| Crystal | Symmetry | Case | Functional | Site-exchange energy for two neighboring atoms [eV] |
|---|---|---|---|---|
| Y2CuAs | Amm2 | Y and Cu on each other's sites, charge: 0 | ML-r2SCAN | 3.66 |
| Nb2Te3 | C2/m | Nb and Te on each other's sites, charge: 0 | ML-r2SCAN+rVV10 | 4.70 |